Machine-learning estimates, not calculations

* InGaSb2(001) [zincblende (100)] on a BeO(11-20) substrate: ML-estimated r2SCAN+rVV10 work per unit area to separate the interface into two free surfaces 0.49 J m-2
* CaTi2O4(010) on a HoRh(110) substrate: ML-estimated r2SCAN+rVV10 work per unit area to separate the interface into two free surfaces 2.51 J m-2